Machine-learning estimates, not calculations

ML-predicted r2SCAN+rVV10 gives P63/mmc Ru(10-10) on Pnnm CuSe2(010) a separation work of 2.7 J m⁻².
ML-predicted r2SCAN+rVV10 gives orthorhombic Cu2SnTe3 (010)/orthorhombic ZnCl2 (100) (remark: this method failed a lab check: work of separation) a separation work of 0.5 J m⁻².